Predictions of a model fitted to DFT (not simulated directly)

amorphous Co74B14W12 was studied in ML-r2SCAN (remark: a learned potential made the glass), where its formation energy equals 0.13 eV/atom.
Within ML-r2SCAN+rVV10, amorphous Si12Se47S41 (remark: a learned potential made the glass) is found to have a formation energy of -0.12 eV/atom.
Within ML-r2SCAN+rVV10, amorphous In25Te75 (remark: a learned potential made the glass) is found to have a formation energy of -0.16 eV/atom.
Within ML-r2SCAN+rVV10, melt-quenched amorphous Ge17Nb11Hf3.5O68.5 (remark: a learned potential made the glass) is found to have a formation energy of -2.34 eV/atom.
Within ML-r2SCAN+rVV10, melt-quenched amorphous Si32.5Ba8.6O29.4N29.4 (remark: a learned potential made the glass) is found to have a formation energy of -2.07 eV/atom.
melt-quenched amorphous P25.1La4.8O70.1 was studied in ML-r2SCAN+rVV10 (remark: a learned potential made the glass), where its formation energy equals -2.54 eV/atom.
Within ML-r2SCAN+rVV10, melt-quenched amorphous Hf22.4Y19O29.3N29.3 (remark: a learned potential made the glass) is found to have a formation energy of -2.73 eV/atom.
Within ML-r2SCAN+rVV10, melt-quenched amorphous (Sn0.67Ge0.33)O2 (remark: a learned potential made the glass) is found to have a formation energy of -1.69 eV/atom.
Within ML-r2SCAN+rVV10, melt-quenched amorphous Si31.7La3.8Al2.7O38.9N22.9 (remark: a learned potential made the glass) is found to have a formation energy of -2.29 eV/atom.
Within ML-r2SCAN+rVV10, melt-quenched amorphous antimony-phosphorus-tellurium (48 at.% Sb, 7 at.% P and 45 at.% Te) (remark: a learned potential made the glass) is found to have a formation energy of 0.06 eV/atom.
Within ML-r2SCAN+rVV10, amorphous Ti41La28Nb16Si15 oxide (remark: a learned potential made the glass) is found to have a formation energy of -3.35 eV/atom.
Within ML-r2SCAN+rVV10, amorphous Nb95H5 at 3.118 g/cm³ (remark: a learned potential made the glass) is found to have a formation energy of 0.37 eV/atom.
Within ML-r2SCAN+rVV10, melt-quenched amorphous In17Sn10.1Si9O63.8 (remark: a learned potential made the glass) is found to have a formation energy of -2.07 eV/atom.
melt-quenched amorphous La11.1Y10.7Ti7.8Zr7.4O63 was studied in ML-r2SCAN+rVV10 (remark: a learned potential made the glass), where its formation energy equals -3.71 eV/atom.
melt-quenched amorphous Zr20.8Si10Sr3.8O65.4 was studied in ML-r2SCAN+rVV10 (remark: a learned potential made the glass), where its formation energy equals -3.43 eV/atom.
melt-quenched amorphous SiC3.737N0.526 (2.542 g/cm3) was studied in ML-r2SCAN+rVV10 (remark: a learned potential made the glass), where its formation energy equals 0.33 eV/atom.